# Output of a DFT surrogate

## TlIn2GaF6 (R-3)
ML-DFT (r2SCAN) results
in-plane (ab) electron effective mass: 0.6 m_e

## In3P2S8 (P-3m1, #164)
ML-DFT (r2SCAN) results
in-plane (ab) electron effective mass: 0.6 m_e

## La2Cs7P5Cl2O18 (P-3m1, #164)
ML-DFT (r2SCAN) results
in-plane (ab) electron effective mass: 7 m_e

## ScTbCs2Te4 (P-3m1, #164)
ML-r2SCAN+rVV10 results
in-plane (ab) electron effective mass: 0.5 m_e

## CuBi2HfO6 (R3, #146)
ML-DFT (r2SCAN) results
in-plane (ab) electron effective mass: 8 m_e

## Ti3NiZnBeO9 (P3, #143)
ML-r2SCAN+U results
in-plane (ab) electron effective mass: 7 m_e

## CdCa2Cs3Br9 (P-3m1, #164)
ML-r2SCAN+rVV10 results
in-plane (ab) electron effective mass: 0.4 m_e

## Sc3WO6 (R-3)
ML-r2SCAN+U results
in-plane (ab) electron effective mass: 3 m_e